Crystal  Functional  Remark  Work of separation [J/m²]
Ibam SiSe2(010) on Fd-3m Si(110), fit 3  ML-r2SCAN+rVV10  this method failed a lab check  0.3
I4/mcm Ta2B(101) on R-3m B(11-20)  ML-r2SCAN+rVV10  this method failed a lab check  4.6
film of cubic Al(100) on trigonal HfS2(0001)  ML-r2SCAN+rVV10  this method failed a lab check  0.4
Pm-3m TbHg(100) on P63/mmc MoSe2(0001)  ML-r2SCAN+rVV10  this method failed a lab check  1.6
film of hexagonal Sr3GaN3(0001) on rhombohedral Ge4As2Te7(0001)  ML-r2SCAN+rVV10  this method failed a lab check  0.5
film of cubic Na(110) on FeGe(001) (C2/m)  ML-r2SCAN+rVV10  this method failed a lab check  1.5
film of rhombohedral KLuS2(10-14) on cubic CaO(100)  ML-r2SCAN+rVV10  this method failed a lab check  0.7
film of rhombohedral Sb2Te3(0001) on tetragonal HfSiO4(101)  ML-r2SCAN+rVV10  this method failed a lab check  0.5
film of cubic Ni3Si(111) on cubic C(110), coincidence cell 2  ML-r2SCAN+rVV10  this method failed a lab check  4.6
film of tetragonal LuPO4(100) on tetragonal SnO2(110), coincidence cell 2  ML-r2SCAN+rVV10  this method failed a lab check  1.3
C2/m Ni3Sn4(20-1) on Fm-3m Au(111), fit 2  ML-r2SCAN+rVV10  this method failed a lab check  2.1
film of cubic Pd3Sn(110) on cubic BaF2(111)  ML-r2SCAN+rVV10  this method failed a lab check  0.7
film of cubic ScAl3(110) on 4H SiC(10-10)  ML-r2SCAN+rVV10  this method failed a lab check  3.1
film of cubic GaSb(110) on cubic Ge(110)  ML-r2SCAN+rVV10  this method failed a lab check  1.6
film of cubic PrMg2(100) on orthorhombic SrCO3(001)  ML-r2SCAN+rVV10  this method failed a lab check  0.7
film of orthorhombic Ba2ZnAs2(010) on cubic Na2O(110)  ML-r2SCAN+rVV10  this method failed a lab check  0.7